# Output of a DFT surrogate for known or invented materials (not simulated directly)

Calculations on Al2Zn7Co18Ir3 (P-31m) with ML-r²SCAN (remark: probably metallic, and in good metals electrons carry most of the heat) yield an amorphous limit of the lattice thermal conductivity of 1.14 W/(m·K). With ML-r²SCAN, we obtain for Sr2NiPt3 (R-3m) (remark: probably metallic, and in good metals electrons carry most of the heat) an amorphous limit of the lattice thermal conductivity of 0.624 W/(m·K). Calculations on PdCu6Ge (#187) with ML-r²SCAN (remark: probably metallic, and in good metals electrons carry most of the heat) yield an amorphous limit of the lattice thermal conductivity of 0.96 W/(m·K). Calculations on TbFe4Ge2 (#136) with ML-r²SCAN (remark: probably metallic, and in good metals electrons carry most of the heat) yield an amorphous limit of the lattice thermal conductivity of 0.781 W/(m·K). Calculations on Sc2CSe2 (#166) with ML-r2SCAN+rVV10 (remark: probably metallic, and in good metals electrons carry most of the heat) yield an amorphous limit of the lattice thermal conductivity of 0.704 W/(m·K). Calculations on Sc4NbSe2S (#10) with ML-r²SCAN (remark: probably metallic, and in good metals electrons carry most of the heat) yield an amorphous limit of the lattice thermal conductivity of 0.95 W/(m·K). Calculations on HfAlF7 (#148) with ML-r²SCAN yield an amorphous limit of the lattice thermal conductivity of 1.06 W/(m·K). With ML-r2SCAN+rVV10, we obtain for Pb3Te2Se (#15) an amorphous limit of the lattice thermal conductivity of 0.364 W/(m·K). With ML-r²SCAN, we obtain for MgSc3Al9PRu13 (#11) (remark: probably metallic, and in good metals electrons carry most of the heat) an amorphous limit of the lattice thermal conductivity of 1.28 W/(m·K). Calculations on Cs8NaLi3Ge12As4 (R3) with ML-r2SCAN+rVV10 yield an amorphous limit of the lattice thermal conductivity of 0.325 W/(m·K). Calculations on LaPdSc2 (Cmcm) with ML-r²SCAN (remark: probably metallic, and in good metals electrons carry most of the heat) yield an amorphous limit of the lattice thermal conductivity of 0.526 W/(m·K). Calculations on TiCr(PO4)2 (#12) with ML-r2SCAN+U yield an amorphous limit of the lattice thermal conductivity of 1.74 W/(m·K).